# Estimates from a network trained on simulations for materials that may not exist (not simulated directly)

melt-quenched amorphous Si–Al–O–N (24.7 at.% Si, 11.1 at.% Al, 60.3 at.% O and 3.9 at.% N) by an ML model of a learned potential → mass density 2.4 g cm⁻³
bixbyite Gd2O3, (1 1 1) surface plane, from the bulk band edges by ML-HSE06 → valence band maximum below the vacuum level 6.6 eV
MgPd8As2 [P-62m] by ML-r2SCAN → formation energy from the elements -0.4 eV atom⁻¹
MgPtTaO6 [P42nm] by ML-r2SCAN (remark: without LO-TO splitting) → top zone-centre optical mode 808 cm^-1
ZnGaAsS [R3m], antisite S on the As sublattice (S_As) by ML-HSE06 (remark: further charges may be stable) → trap level E_t − E_v (+1/0) 1.9 eV
In0.1875Ga0.8125Sb/In0.25Al0.125Ga0.625As on GaSb(001) by ML-HSE06 + SOC (remark: this method failed a lab check) → ΔE_v (first layer relative to the second layer) 0.4 eV
amorphous S75Sr22Ti3 oxynitride with 26% N by ML-r2SCAN (remark: a learned potential made the glass) → estimated energy gap including band tails 2.5 eV
cubic ZnSe(100) on a hexagonal WN(10-10) substrate by ML-r2SCAN+rVV10 (remark: this method failed a lab check) → separation work 0.6 J/m²
F-43m ZnTe(100) on F-43m TaRuSb(100) by ML-r2SCAN+rVV10 with HSE06 band edges → ΔE_v (film relative to the substrate) -0.1 eV
ZnSTe (Te content 6.25%)/GaAs heterojunction, pseudomorphic on Hg0.1875Zn0.8125S(001) by ML-HSE06 + SOC (remark: this method failed a lab check) → ΔE_v (first layer relative to the second layer) -1.3 eV
Y12AlCu5Pd5Au [P4/mmm], migration of the Au vacancy, path: the easiest by ML-r2SCAN on a learned potential's paths → activation barrier for hopping 1.8 eV
Nb3Si2SnRuRh2 [I-4m2] by ML-r2SCAN → shear modulus G 81 GPa
BaLu2Se4 [Pnma], (0 1 1) surface plane by ML-r2SCAN → γ_surf 0.7 J/m²
SrCa5O6 [C2/m], antisite Ca on the Sr sublattice (Ca_Sr), Δμ at the growth limit of lowest defect ΔH_f by ML-r2SCAN with HSE06 band edges (remark: further charges may be stable) → energy of defect formation with the Fermi level at the gap centre -0.2 eV
BiOI monolayer/TaS2 interface by ML-r2SCAN+rVV10 with HSE06 band edges (remark: this method failed a lab check) → n-SBH 1.2 eV
In0.625Al0.375As/In0.375Ga0.625As on GaSb(001) by ML-HSE06 + SOC (remark: this method failed a lab check) → ΔE_c (second layer relative to the first layer) -0.4 eV
melt-quenched amorphous In–Ge–Sn–O (23.5 at.% In, 9.7 at.% Ge, 4.1 at.% Sn and 62.8 at.% O) by ML-r2SCAN (remark: a learned potential made the glass) → static dielectric constant ε_0 14
InAsSb (Sb content 12.5%)/GaAsSb (Sb content 81.25%) heterojunction, pseudomorphic on InP(001) by ML-HSE06 + SOC (remark: this method failed a lab check) → ΔE_c (second layer relative to the first layer) 0.8 eV
Zr2TiSn3O12 [P-1], Mn substituting for Zr (Mn_Zr), Δμ at the growth limit of lowest defect ΔH_f by ML-r2SCAN with HSE06 band edges (remark: further charges may be stable) → energy of defect formation with the Fermi level at the gap centre 1.0 eV
Zn2InSbTe2 [Imm2], neutral vacant Te site (Va_Te), Te-rich by ML-r2SCAN+rVV10 → formation energy E_f 2.9 eV
Sc4ZrO4 [C2/m] by ML-r2SCAN → resistivity ρ at 300 K 67 μΩ cm
KTlSO4 [P21/m], at 300 K by ML-r2SCAN → κ_L (isotopically pure) 0.5 W m-1 K-1
RbPbCrF6 [P3] by ML-r2SCAN+U and HSE06 → high-frequency relative permittivity 2.5
ScMgCF [P63mc] by ML-HSE06 → estimated energy gap 2.3 eV
BaSb2F8 [C2/m], (1 1 0) surface plane, from the bulk band edges by ML-r2SCAN → valence band maximum below the vacuum level 6.8 eV
Fe3N3H2 [Cm], (001) surface by ML-r2SCAN → γ_surf 0.3 J/m²
Cs2VTeSe2 [C2/m], neutral vacant Te site (Va_Te), Te-rich by ML-r2SCAN+rVV10 → formation energy E_f 2.5 eV
Si2H15C18N11 [Pm] by ML-HSE06 → estimated energy gap 5.1 eV
Y8NSe3S3 [R-3m] by ML-r2SCAN → plasma frequency 2.5 eV
Sc2CoS [P2/m], neutral vacant S site (Va_S), S-rich by ML-r2SCAN+rVV10 → formation energy E_f 4.8 eV
Rb2NaCeF6 [I4/m] by ML-HSE06 → high-frequency relative permittivity 2.0
CoS [Cmc21] by ML-r2SCAN → effective mass of a hole (m*_h) 2.0 mₑ